Crystal & Space group & Theory & Remark & Result \\
\hline
CaO10P2W2 & C2/c & ML-r2SCAN+U & - & universal anisotropy index 1.14 \\
In12La3Y & P4/mmm & ML-DFT (r2SCAN) & probably metallic, and in good metals electrons carry most of the heat & minimum lattice thermal conductivity 0.474 W/(m K) \\
CuGaLaSc & F-43m & ML-DFT (r2SCAN) & - & interband ε2 (1.5 eV) 20.9 \\
Al31FeO48 & R3 & ML-r2SCAN shifted to the HSE06 gap & - & efficiency of an ideal solar cell 0.5 μm thick by direct absorption 0.0 % \\